Estimated by a model fitted to DFT

compound  method  remark  result
orthorhombic Ir₂Si(100)/tetragonal CaHCl(001) interface  ML-r2SCAN+rVV10  this method failed a lab check: work of separation  ideal work of separation (W_sep) 0.6 J/m^2
cubic Pt(110)/hexagonal HfB₂(112̄0) interface  ML-r2SCAN+rVV10  -  ideal work of separation (W_sep) 5 J/m^2
Pb-terminated tetragonal perovskite-type PbTiO₃(100) with an Al(111) overlayer  ML-r2SCAN+rVV10  this method failed a lab check: a work of adhesion's change between two substrates  separation work 0.72 J/m^2
P63/mmc Cr2AlC(0001) on P3121 AlPO4(10-10)  ML-r2SCAN+rVV10  this method failed a lab check: work of separation  ideal work of separation (W_sep) 0.91 J/m^2
fluorite-type CeO₂(110) with a CoAl(110) overlayer  ML-r2SCAN+rVV10  this method failed a lab check: a work of adhesion's change between two substrates  separation work 1.56 J/m^2
rhombohedral InF₃(101̄4)/rhombohedral NaNO₃(101̄4) interface  ML-r2SCAN+rVV10  -  ideal work of separation (W_sep) 0.96 J/m^2
C2/m TaAs2(10-1) on P63mc BeO(10-10)  ML-r2SCAN+rVV10  this method failed a lab check: work of separation  ideal work of separation (W_sep) 0.42 J/m^2
cubic ThN(100)/hexagonal Er(0001) interface  ML-r2SCAN+rVV10  -  ideal work of separation (W_sep) 2.28 J/m^2
tetragonal Cu₂CdGeTe₄(110)/cubic GaSb(110) interface  ML-r2SCAN+rVV10  -  ideal work of separation (W_sep) 0.73 J/m^2
orthorhombic Au₂O₃(110)/cubic Co₃O₄(100) interface  ML-r2SCAN+rVV10  -  ideal work of separation (W_sep) 2.66 J/m^2
trigonal Sb₂Te(0001)/tetragonal AgInSe₂(101) interface  ML-r2SCAN+rVV10  this method failed a lab check: work of separation  ideal work of separation (W_sep) 0.3 J/m^2
cubic Ag(110)/tetragonal AgGaSe₂(101) interface  ML-r2SCAN+rVV10  this method failed a lab check: work of separation  ideal work of separation (W_sep) 1.22 J/m^2